Surrogate-model predictions

With estimated r2SCAN+rVV10, we obtain for Fm-3m TbAs(100) on P6/mmm YCo5(10-10) an interface separation energy of 2.5 J m⁻².
Calculations on YZn (100) (Pm-3m) on top of Sb (01-15) (R-3m) with estimated r2SCAN+rVV10 yield an interface separation energy of 2.28 J m⁻².